{"compound": "BaHg3S4", "space_group": "C222, No. 21", "method": "ML-r2SCAN and r2SCAN+rVV10", "low-frequency dielectric constant": 17.4}
{"compound": "MnAl2AsO8", "space_group": "P-1", "method": "ML-r2SCAN+U and HSE06", "low-frequency dielectric constant": 14.2}
{"compound": "BiTa3O9", "space_group": "P-3m1, No. 164", "method": "ML-r2SCAN, with HSE06's ε∞", "low-frequency dielectric constant": 59.2}
{"compound": "PbSr2O4", "space_group": "Imma, No. 74", "method": "ML-DFT-r2SCAN", "low-frequency dielectric constant": 11.5}